Estimates, from a fitted model

For each compound: ML-estimated T_m [K]; ML-estimated incompressibility [GPa]; ML-estimated enthalpy of formation [eV/atom]; ML-estimated heat conductivity [W/(m K)]
NiSn2 1014, 96, -0.24, 52
PO2 613, 25.5, -2.17, 5.0
Ca2Y 1089, 25.3, -0.01, 18.9
K3ErMg3Cl12 833, 22.9, -2.33, 0.91
NaAu 919, 39.1, -0.28, 61
Rb3GaI6 665, 10.7, -1.28, 0.410
Y2ZnO4 2195, 136, -3.32, 6.1
Mg2InAgS4 1396, 57, -1.09, 1.84
Ag2GeHgS4 1094, 55, -0.30, 0.51
Sn2Ag5 820, 84, -0.04, 56
Mn6Si2Ge5 1238, 121, -0.20, 5.0
Nb0.8Ta0.2O2 2100, 228, -2.83, 2.45
TlPd (P4/mmm) 1096, 91, -0.30, 49.2
Pt3P2Se2 1095, 86, -0.46, 8.3
Co7SnRu3 1534, 207, 0.00, 16.4
GaCS3 734, 23.3, -0.33, 2.24
Ho2As3Pd 1648, 99, -1.18, 8.4
LuCo 1609, 100, -0.27, 36.6
Eu2Ga 1075, 25.7, -0.48, 1.29
Cs3CeBr6 984, 13.3, -2.17, 0.53
CaIn2GeF12 940, 26.9, -3.02, 1.74
Bi2Pb2O7 1281, 133, -1.11, 1.70
AgH 696, 55, 0.19, 3.47
Ga3Cl8 347, 9.3, -1.36, 1.63
NaY4Co2C9 1874, 126, -0.35, 3.99
Sr2LaAlTe5 (Cmc21) 1379, 34.1, -1.52, 0.62
Cs4Te2P3Cl21 475, 9.6, -1.18, 0.54
Gd2SBr4 1101, 35.2, -2.21, 0.74
Na12Zn2SnSe10 1101, 26.9, -1.12, 1.05
Tl3LaBr6 752, 19.5, -1.44, 0.295
LiF7 196, 9.9, -0.89, 1.85
FeNi5 1613, 184, -0.08, 107